Learned estimates of DFT results for real and hypothetical materials (not simulated directly):

We ran ML-r²SCAN+rVV10 on Sr14Mn6Ni2Sb3 in C2 and found that its width of hyperbolic range is 0.000 eV. We ran ML-r²SCAN on Ba2Pd3NiSn4 in P-4m2 and found that its mean interband ε2 from 800 to 2500 nm is 33.3. We ran ML-r²SCAN on LiMgSb in P6_3/mmc and found that its density is 3.72 g/cm³. We ran ML-r²SCAN on Zr2TaTiNi2 in Immm and found that its highest plasma frequency is 3.76 eV. When Er3O4Cl in Cmcm (at 300 kelvin) is calculated with ML-r²SCAN, the heat capacity weighted anharmonic linewidth percent of frequency is 2.47. When a substitutional Mg impurity at the Hg site (MgHg) in HgGa4As4Se in R3m (at the chemical potential limit most favorable to the defect) is calculated with ML-r²SCAN+rVV10 with HSE06 band edges (remark: further charges may be stable), the formation energy with Fermi level at valence band top (charge -1) is 2.11 eV. When Dy(OH)3 in P63/m is calculated with ML-r²SCAN, the electron polaron binding is 182 meV. We ran ML-r²SCAN on Sc11Au10 in I4/mmm and found that its vibrational free energy (600 K) is -215 meV/atom. We ran ML-r²SCAN+rVV10 on Y2Mg2CuPd2 in P6_3/mmc and found that its cohesive energy is 4.19 eV/atom. We ran ML-r²SCAN+U on MnGaF6 in P-1 and found that its Debye temperature of the mean phonon frequency is 582 K. When Ca3GeO in Imma is calculated with ML-r²SCAN shifted to the HSE06 gap, the refractive index at 589 nm (along c) is 3.61. When Bi2Pt21Cl in Pm-3m is calculated with ML-r²SCAN, the universal anisotropy index is 0.47.